Output of a DFT surrogate for materials that may not exist:

With ML-r²SCAN+rVV10, we obtain for the (01-11) face of Te4As4SeS [P3] (from the bulk band edges) an ionization potential of 5.13 eV.
Calculations on the (001) surface of BaSiN2 [P4/nmm] (from the bulk band edges) with ML-r²SCAN yield an ionization potential of 1.72 eV.
With ML-HSE06, we obtain for the (010) face of Ag2MgIn2S5 [Cm] (from the bulk band edges) an ionization potential of 5.98 eV.
Calculations on the (11-22) face of Ni8MnO9 [P-31m] (from the bulk band edges) with ML-r²SCAN yield an ionization potential of 4.35 eV.